Values estimated by a neural network for known or invented materials (not calculations)

Crystal & Space group & Case & Theory & Remark & Result \\
\hline
Cu2 Ge1 S4 Zn1 & I-42m & Ge-site Zr, under the most favorable growth conditions for the defect & ML-r²SCAN with HSE06 band edges & further charges may be stable & formation energy with Fermi level in mid gap 1.2 eV \\
Sr$_{2}$Bi$_{2}$O$_{2}$Se$_{3}$(010) & C2/m, #12 & from the bulk band edges & ML-r²SCAN+rVV10 & - & ionization potential 4.8 eV \\
glassy Fe$_{0.46}$Ni$_{0.31}$Nb$_{0.13}$Zr$_{0.1}$ & - & - & ML-DFT-r2SCAN & a learned potential made the glass; the modulus is about 15% above a fully relaxed glass's & Young's modulus 126 GPa \\
K$_{2}$PBr$_{5}$ & I4mm, #107 & - & ML-DFT-HSE06 & - & estimated band gap 3.1 eV \\
Lu$_{2}$HfCdTe$_{3}$S$_{3}$ & Cm, #8 & - & ML-r²SCAN+rVV10 & - & shear modulus 22 GPa \\
YIr$_{2}$/AlGaSb$_{2}$(110) & - & - & ML-r²SCAN with HSE06 band edges & this method failed a lab check & electron barrier 0.4 eV \\
TaPd$_{3}$/AlGaAs$_{2}$(110) & - & - & ML-r²SCAN with HSE06 band edges & this method failed a lab check & electron barrier 0.9 eV \\
hafnium metal (Hf) & P6$_{3}$/mmc, #194 & Sb as a dilute alloying solute & ML-DFT-r2SCAN & - & heat of solution from its element -0.9 eV \\
Ibam SiS2(110) on Fd-3m MgRh2O4(111) & - & - & ML-r²SCAN+rVV10 with HSE06 band edges & - & valence offset (film less substrate) -2.0 eV \\
K$_{2}$PaTe$_{3}$O$_{12}$ & R$\bar{3}$m, #166 & - & ML-DFT-r2SCAN & - & formation energy -1.8 eV/atom \\
Pm$\bar{3}$m LaMg(110) contact to R$\bar{3}$m cesium dichloroiodide (01$\bar{1}$2) & - & - & ML-r²SCAN+rVV10 with HSE06 band edges & this method failed a lab check & electron barrier 1.3 eV \\
HfZn & Pm$\bar{3}$m, #221 & - & ML-r²SCAN+rVV10 & - & estimated band gap 0.0 eV \\
Tl$_{4}$Ag$_{3}$Pt$_{2}$Se$_{6}$ & P2$_{1}$2$_{1}$2$_{1}$, #19 & - & ML-DFT-r2SCAN & - & formation energy -0.3 eV/atom \\
Zn$_{0.5}$Cd$_{0.5}$Se–MgSe$_{0.75}$Te$_{0.25}$ heterointerface on a (001) GaAs$_{0.6875}$P$_{0.3125}$ substrate & - & - & ML-HSE06+SOC & this method failed a lab check & hole barrier from the first layer into the second 0.1 eV \\
Mg$_{4}$Zn$_{3}$BeSe$_{8}$ & P$\bar{1}$, #2 & - & ML-r²SCAN+rVV10 & - & bulk modulus 58 GPa \\
SrMn$_{3}$F$_{8}$ & R$\bar{3}$m, #166 & - & ML-r²SCAN and HSE06 & - & static dielectric constant 9 \\